Machine-learning estimates, not calculations

## 4H-SiC, first-neighbour pair formed by a single Li interstitial and As occupying one Si site
ML-predicted HSE06 results
remark: shallow levels aren't counted
+2/0 level, VBM-referenced: 2.41 eV

## monoclinic HfO2 [P21/c], complex of Ba substituting for Hf and Cr at an interstitial site at nearest-neighbour separation
ML-predicted HSE06 results
remark: shallow levels aren't counted
charge transition level (+2/+1) below the conduction band minimum: 4.12 eV

## GaN, mobile interstitial W in charge state +6, wurtzite
ML-estimated r2SCAN results
diffusion barrier: 2.17 eV

## wurtzite AlN, first-neighbour pair formed by one Mn atom in place of a host Al atom and substitutional Sb on the Al site
ML-HSE06 results
remark: shallow levels aren't counted
E(+3/+2) − E_VBM: 0.31 eV